Surrogate-model predictions

## monoclinic ZrO2 (P21/c), single Nb atom replacing Zr and the Ti-on-Zr substitution on neighbouring sites
estimated HSE06 results
remark: shallow levels aren't counted
ε(+2/+1) − E_V: 0.23 eV

## 4H-SiC, Al on Si's site next to Ba on Si's site
ML-estimated HSE06 results
remark: shallow levels aren't counted
ε(0/-1) − E_V: 0.97 eV

## α-quartz SiO2, complex of substitutional Lu on the Si sublattice and Te on the O site
surrogate HSE06 results
remark: shallow levels aren't counted
thermodynamic charge transition level (+3/+2) from the valence band: 1.09 eV

## α-Al2O3, complex of F on the O site and an extra, interstitial O atom
ML-HSE06 results
remark: shallow levels aren't counted
transition level above valence band (-1/-3): 8.06 eV

## beta-Si3N4, first-neighbour pair formed by one N atom in an interstitial position and substitutional Ag on the Si site
ML-predicted HSE06 results
remark: shallow levels aren't counted
-4/-5 charge-state transition energy above the VBM: 4.99 eV